# Estimates from a network trained on simulations for real and hypothetical materials (not calculations)

With ML-r2SCAN+rVV10 and r2SCAN, we obtain for ZnAg<sub>2</sub>SiTe<sub>3</sub>Se in Cm, #8 a largest longitudinal piezoelectric charge coefficient of 3.8 pC/N.